According to ML-r2SCAN+rVV10, tetragonal UPS (P4/nmm, no. 129) has a shear modulus of elasticity of 61 GPa.

According to ML-r2SCAN+rVV10, V(110) on Ga2O3(11−20) (corundum structure) (remark: this method failed a lab check) has a work of separation of 3.8 J/m2.

At the ML-r2SCAN+rVV10 level, a-(TeO₂)₀.₆₃₅(P₂O₅)₀.₁₇₆(SiO₂)₀.₁₈₈ (remark: a learned potential made the glass) shows a modulus of elasticity in tension of 51 GPa.

According to ML-r2SCAN, orthorhombic SnCa (001) (Cmcm, no. 63) has a surface energy σ of 0.6 J/m2.

According to ML-RPBE, monoclinic Fe₂Zr₃Sc₂ (101̄) (C2/m, no. 12) has an energy of nitrogen adsorption with the revised Perdew–Burke–Ernzerhof (RPBE) functional of -2.6 eV.

According to ML-r2SCAN+rVV10 with HSE06 band edges, Sc-site Fe (FeSc) in triclinic ScBiSe₃ (P1̄, no. 2) (growth conditions giving the lowest defect formation energy) (remark: further charges may be stable) has a defect formation energy with E_F halfway between the VBM and CBM of 0.5 eV.

At the ML-r2SCAN level, orthorhombic NiOs₁₄S (Amm2, no. 38) shows a room-temperature resistivity of 32 uOhm cm.

At the ML-r2SCAN with HSE06 band edges level, interstitial Sb in Cs3InSb12As2 (P63/mmc) (remark: further charges may be stable) shows a charge-state transition level (0/-) referenced to the VBM of 0.5 eV.

According to ML-r2SCAN+rVV10, cubic TaAg₃Se₄ (P4̄3m, no. 215) has an effective mass of electrons of 1.0 m₀.

At the ML-HSE06 level, a-Si₁₈As₂₃Te₅₉ (at.%) (remark: a learned potential made the glass) shows an estimated gap without tail states of 1.6 eV.

According to ML-r2SCAN, Ac and Ge on each other's sites in tetragonal PtAcGe₃ (I4mm, no. 107) (charge: 0) has an antisite pair formation energy (nearby sites) of 3.8 eV.

According to ML-r2SCAN, trigonal SnRb₂K₄Ge₂As₆O₁₈ (P3̄m1, no. 164) (at 300 kelvin) has an isotope-pure lattice thermal conductivity (LTC) of 1.6 W/mK.

According to ML-r2SCAN+rVV10 with HSE06 band edges, P42/mmc PtS(112) on R-3c Al2O3(11-23) has a VBO (PtS relative to Al₂O₃) of 2.2 eV.

According to ML-r2SCAN+rVV10, the antiperovskite Ti₃AlN(100)/trirutile ZnSb₂O₆(100) interface (remark: this method failed a lab check) has a work of separation of 4.2 J/m2.

At the ML-r2SCAN level, orthorhombic Zn₃CaSi (Imma, no. 74) shows an average linear thermal expansion coefficient at 300 K of 18 ×10⁻⁶ K⁻¹.

According to ML-r2SCAN, Hf2AuSb3 (P-4m2) has a room-temperature resistivity of 38 uOhm cm.